Ta4BH3 (P6_3/mmc), (10-10)-oriented surface by ML-RPBE => adsorption energy of N by RPBE -2.01 eV
FeGe (P2_13), (110)-oriented surface by ML-RPBE => adsorption energy of C by RPBE 2.15 eV
RhPt3Li (P-62m), (11-20)-oriented surface by ML-RPBE => adsorption energy of O by RPBE 0.46 eV
SnBaPdAgTe4 (I-4), (100)-oriented surface by an ML model of the study of adsorption in HSE06 (starting from r2SCAN's structures) => adsorption energy of H by HSE06 0.19 eV
Cu3BaTe4 (Cmmm), (041)-oriented surface by ML-RPBE => adsorption energy of N by RPBE 1.85 eV
Sr4BaO5 (I4/m), (001) surface by an ML model of the study of adsorption in HSE06 (starting from r2SCAN's structures) => adsorption energy of F by HSE06 0.72 eV
Ni4SiO6 (Pmma), (001) surface by an ML model of the study of adsorption in HSE06 (starting from r2SCAN+rVV10's structures) => adsorption energy of S by HSE06 0.68 eV
CoCa2 (Pnma), (100)-oriented surface by an ML model of the study of adsorption in HSE06 (starting from r2SCAN's structures) => adsorption energy of OH by HSE06 -2.15 eV
OTa3Hg (P4/nmm), (001)-oriented surface by ML-RPBE => adsorption energy of OH by RPBE 0.70 eV
In2Ir13 (P-1), (113)-oriented surface by ML-RPBE => adsorption energy of H by RPBE -0.43 eV
Hf3AlC (Pm-3m), (100) surface by an ML model of the study of adsorption in HSE06 (starting from r2SCAN's structures) => adsorption energy of H by HSE06 -0.89 eV
Al2S3 (Imm2), (015)-oriented surface by an ML model of the study of adsorption in HSE06+D4 (starting from r2SCAN's structures) => adsorption energy of CO by HSE06+D4 -0.72 eV
NbPd2Ge (Fm-3m), (110)-oriented surface by ML-RPBE => adsorption energy of CO by RPBE -1.50 eV
EuNi5As3 (Cmcm), (010) surface by an ML model of the study of adsorption in HSE06 (starting from r2SCAN+rVV10's structures) => adsorption energy of CO by HSE06 -1.65 eV
BiPdS (P213), (100) surface by ML-r2SCAN meta-GGA => adsorption energy of H by r2SCAN 0.03 eV
Ga2Mg6La (P4/mmm), (112)-oriented surface by an ML model of the study of adsorption in HSE06 (starting from r2SCAN+rVV10's structures) => adsorption energy of CO by HSE06 -0.89 eV